To the reader: each result here is what a machine-learned model estimates the named functional would give, not a calculation or measurement. Some random noise has been added.

Property: binding energy (positive if they attract) (between neutral defects); system: a fluorine-for-oxygen substitution neighboring a fluorine-for-oxygen substitution (F_O–F_O) in ceria (CeO₂); surrogate HSE value: 0.4 eV.
The binding energy (positive if they attract) (between neutral defects) for the Be-Ta pair (Be_{Zn}–Ta_{Zn}) in zinc-blende ZnTe, according to surrogate HSE, is 0.33 eV.
Note on the complex formed by the Au interstitial and the Zr interstitial in GaSb: E_bind (energy released on pairing) for neutral defects with surrogate HSE is about 0.9 eV.
Turning to the Bi_As–Bi_As center in zinc-blende AlAs, the surrogate HSE complex binding energy (energy released on pairing) for neutral defects amounts to about 0.2 eV.
Method: surrogate HSE; property: pairing energy for neutral defects (positive means attraction); structure: a nearest-neighbor Nb$_{Sr}$–La$_{Sr}$ pair in tetragonal SrTiO$_3$ (I4/mcm, #140); value: -0.1 eV.
